Estimates, from a fitted model

Columns: ML-estimated formation enthalpy [eV/atom]; ML-estimated volume modulus [GPa]
RhMn4 -0.20, 120
MoH6SO7 -1.23, 22
LaBr0.3Cl2.7 -2.75, 37
TlSiF5 -3.01, 22
Li3RhCl6 -1.58, 28
Y2Zn2O5 -2.97, 140
GdTa3 0.05, 120
Y2CaAl2S7 -1.97, 59